Estimates for ideal, clean interfaces

| Crystal | Method | Remark | Result |
|---|---|---|---|
| P213 RhSi(111) on R-3m YOF(01-12) | ML-predicted r2SCAN+rVV10 | this method failed a lab check: work of separation | work of interfacial separation 1.33 J m-2 |
| Pb(001) on a Sr-terminated orthorhombic perovskite-structured SrHfO3(010) substrate | ML-predicted r2SCAN+rVV10 | this method failed a lab check: a work of adhesion's change between two substrates | work of separation (WoS) 0.6 J m-2 |
| V3B2(110) [P4/mbm]/BiOBr(001) [P4/nmm] interface | ML-predicted r2SCAN+rVV10 | this method failed a lab check: work of separation | work of interfacial separation 0.94 J m-2 |
| Im-3m Ta(110) on R-3m LiPb(11-20) | ML-predicted r2SCAN+rVV10 | - | work of interfacial separation 2.17 J m-2 |
| HgF2(111) [Fm-3m]/CdO(100) [Fm-3m] interface | ML-predicted r2SCAN+rVV10 | - | work of interfacial separation 1.01 J m-2 |
| CuAu3(111) [Pm-3m]/W5Si3(110) [I4/mcm] interface | ML-predicted r2SCAN+rVV10 | - | work of interfacial separation 3.31 J m-2 |
| Ce(001) on a HfO2(111) (baddeleyite type) substrate | ML-predicted r2SCAN+rVV10 | this method failed a lab check: a work of adhesion's change between two substrates | work of separation (WoS) 1.82 J m-2 |
| Pd4Se(100) [P-42_1c]/LaCu2(10-11) [P6/mmm] interface | ML-predicted r2SCAN+rVV10 | - | work of interfacial separation 3.54 J m-2 |
| Ni3N(10-11) [P6_322]/HgIn(11-20) [R-3m] interface | ML-predicted r2SCAN+rVV10 | - | work of interfacial separation 3.04 J m-2 |
| Fm-3m TiN(100) on Pm-3m BaMoO3(100) | ML-predicted r2SCAN+rVV10 | - | work of interfacial separation 1.92 J m-2 |
| ZnP2(001) [P4_32_12]/GeAsSe(001) [Pnna] interface | ML-predicted r2SCAN+rVV10 | - | work of interfacial separation 0.35 J m-2 |
| Mg(0001) on YPO4(100) (zircon structure) | ML-predicted r2SCAN+rVV10 | this method failed a lab check: a work of adhesion's change between two substrates | work of separation (WoS) 0.7 J m-2 |
| Sr3As4(110) [Fdd2]/PbZrO3(001) [Pbam] interface | ML-predicted r2SCAN+rVV10 | - | work of interfacial separation 1.04 J m-2 |
| HfGe2(021) [Cmcm]/GaAs(110) [F-43m] interface | ML-predicted r2SCAN+rVV10 | this method failed a lab check: work of separation | work of interfacial separation 0.85 J m-2 |
| YGe(111) [Cmcm]/Sb2S3(100) [Pnma] interface | ML-predicted r2SCAN+rVV10 | this method failed a lab check: work of separation | work of interfacial separation 0.97 J m-2 |
| YPt2(111) [Fd-3m]/PbTe(100) [Fm-3m] interface | ML-predicted r2SCAN+rVV10 | this method failed a lab check: work of separation | work of interfacial separation 1.75 J m-2 |